Machine-learning estimates, not calculations

quartz (SiO2) (P3221), C on O's site next to Sc on Si's site by ML-predicted HSE06 (remark: shallow levels aren't counted) -> CBM-referenced depth of ε(-1/-2) 2.18 eV